Task: estimate the ML-HSE06 result for the Li(Cd) defect in Cd₃Te₂S in Cc, no. 9 (remark: further charges may be stable).
Answer: transition level above valence band (0/-1) 0.04 eV

Task: estimate the ML-r²SCAN+rVV10 result for NaSrP in P4/nmm, no. 129.
Answer: predicted band gap 1.60 eV

Q: What does ML-r2SCAN give for a-(ZnO)₀.₄₁(SiO₂)₀.₃₄(WO₃)₀.₂₅ (remark: a learned potential made the glass)?
A: The static dielectric constant is 8.1.

Task: estimate the ML-r²SCAN with HSE06's shift result for amorphous Ta51N32Sr17 oxide (remark: a learned potential made the glass; this method failed a lab check).
Answer: predicted Tauc gap 4.29 eV

Q: What does ML-r²SCAN with hybrid band edges give for a film of Ba₀.₇Zr₀.₃O₁.₃ on WSe₂ monolayer (remark: a learned potential made the glass; this method failed a lab check)?
A: The electron barrier is 2.80 eV.

Task: estimate the ML-r2SCAN result for MnAl10Fe7Ni7Mo7 in P21/m.
Answer: plasma frequency 1.86 eV

Task: estimate the ML-r²SCAN+rVV10 result for P-3m1 CaCd2As2(0001) on P63mc MgTe(11-20), fit 4 (remark: this method failed a lab check).
Answer: work of separation 0.53 J/m²

Task: estimate the ML-r²SCAN, quasi-harmonic to first order result for ScNb₅C₆ in C2/m, no. 12.
Answer: mean linear thermal expansion at 300 K by r2SCAN 6.4 10⁻⁶/K